1. Ca₂ZnAs₂ (Ibam, No. 72): ML-r2SCAN shear elastic modulus 30.0 GPa
2. Tl2PdCu(NO2)6 (Fmmm): ML-r2SCAN shear elastic modulus 11.8 GPa